Rough figures, taken from calculations and perturbed at random

Calculations on the B-F pair (B(C)–F(i)) in 4H-silicon carbide (P63mc, #186) with approximate HSE06 (remark: B_C–F_i(+4) may not be converged) yield a complex binding energy (> 0 is attractive) for B(C)[+1] + F(i)[+1] + 2 h⁺ -> (B(C)–F(i))[+4] of 2.84 eV. Calculations on the Al-C pair (Al(Si)–C(Si)) in diamond cubic silicon with approximate HSE06 yield a complex binding energy (> 0 is attractive) for Al(Si)[−1] + C(Si)[0] -> (Al(Si)–C(Si))[−1] of 0.64 eV. Calculations on Cl on O's site next to Ta on Zr's site in monoclinic ZrO2 (P21/c) with approximate HSE06 yield a complex binding energy (> 0 is attractive) for Cl(O)[+1] + Ta(Zr)[0] -> (Cl(O)–Ta(Zr))[+1] of 0.83 eV. Calculations on N on S's site next to a vacancy of W in 2H-WS2 (P63/mmc) with approximate HSE06 yield a complex binding energy (> 0 is attractive) for N(S)[−1] + V(W)[0] -> (N(S)–V(W))[−1] of 0.13 eV. With approximate HSE06, we obtain for the Y-vacancy pair (Y(Al)–V(Al)) in sapphire (alumina) (remark: Y_Al–v_Al can rearrange into a lower defect; v_Al can rearrange into a lower defect) a complex binding energy (> 0 is attractive) for Y(Al)[0] + V(Al)[−3] -> (Y(Al)–V(Al))[−3] of 0.54 eV. Calculations on the Ta-Zr pair (Ta(Hf)–Zr(Hf)) in ferroelectric orthorhombic hafnium oxide with approximate HSE06 (remark: some electrons of Ta_Hf–Zr_Hf(-5) may be the host's own; Ta_Hf–Zr_Hf(-5) may not be converged; some electrons of Ta_Hf(-4) may be the host's own) yield a complex binding energy (> 0 is attractive) for Ta(Hf)[−4] + Zr(Hf)[−1] -> (Ta(Hf)–Zr(Hf))[−5] of 0.63 eV. With approximate HSE06, we obtain for Al on Zr's site next to Ga on Hf's site in HfZrO4 (Pc) (an ordered alloy) (remark: the host may rearrange around Al_Zr–Ga_Hf(+1); the host may rearrange around Al_Zr(+1); the host may rearrange around Ga_Hf(+1)) a complex binding energy (> 0 is attractive) for Fermi level at the host's own trapped hole's level of 0.83 eV. Calculations on the Cl-Na pair (Cl(O)–Na(Cu)) in Cu2O (cuprous oxide) (Pn-3m, #224) with approximate HSE06 (remark: Cl_O–Na_Cu(-1) has rearranged away from the named sites; the host may rearrange around Cl_O(-1)) yield a complex binding energy (> 0 is attractive) for Cl(O)[−1] + Na(Cu)[0] -> (Cl(O)–Na(Cu))[−1] of 0.26 eV. With approximate HSE06, we obtain for the Al-Zr pair (Al(In)–Zr(In)) in bixbyite indium oxide (Ia-3, #206) a complex binding energy (> 0 is attractive) for neutral defects of -0.22 eV. Calculations on C on Si's site next to Mg on Si's site in α-quartz SiO2 (P3221) with approximate HSE06 (remark: C_Si–Mg_Si can rearrange into a lower defect; the host may rearrange around Mg_Si(0)) yield a complex binding energy (> 0 is attractive) for C(Si)[0] + Mg(Si)[0] -> (C(Si)–Mg(Si))[0] of 1.89 eV. With approximate HSE06, we obtain for F on O's site next to Li on Ga's site in β-Ga2O3 (C2/m) a complex binding energy (> 0 is attractive) for F(O)[+1] + Li(Ga)[−2] -> (F(O)–Li(Ga))[−1] of 1.47 eV. With approximate HSE06, we obtain for the C-Si pair (C(B)–Si(B)) in h-boron nitride (P63/mmc, #194) a complex binding energy (> 0 is attractive) for Fermi energy at the conduction band edge of 0.57 eV. Calculations on Al on Ga's site next to Ge on Ga's site in wurtzite GaN (P63mc) with approximate HSE06 yield a complex binding energy (> 0 is attractive) for Fermi energy at mid-gap of 0.4 eV. Calculations on the Cu-S pair (Cu(Ga)–S(As)) in zinc-blende gallium arsenide (F-43m, #216) with approximate HSE06 yield a complex binding energy (> 0 is attractive) for Fermi energy at mid-gap of 0.81 eV. With approximate HSE06, we obtain for the Li-H pair (Li(Al)–H(i)) in wurtzite aluminum nitride a complex binding energy (> 0 is attractive) for Fermi energy at mid-gap of 2.86 eV. Calculations on the Al–vacancy pair (Al(Ge)–V(Ge)) in diamond-cubic germanium with approximate HSE06 (remark: Al_Ge–v_Ge(-2) may not be converged) yield a complex binding energy (> 0 is attractive) for neutral defects of 1.04 eV. Calculations on the Be-Sn pair (Be(C)–Sn(C)) in diamond (carbon) with approximate HSE06 yield a complex binding energy (> 0 is attractive) for Fermi energy at the conduction band edge of -1.1 eV.